Task: estimate the ML-r²SCAN with HSE06 band edges result for lanthanum on the barium site (LaBa) in barium germanate in C2/c (defect formation energy minimized over growth conditions) (remark: further charges may be stable).
Answer: formation energy for E_F in the middle of the band gap -0.74 eV

Q: What does ML-r²SCAN+D3 give for amorphous Ge–Se–O (27 at.% Ge, 13 at.% Se and 60 at.% O) (remark: a learned potential made the glass)?
A: The energy of formation is -1.71 eV atom⁻¹.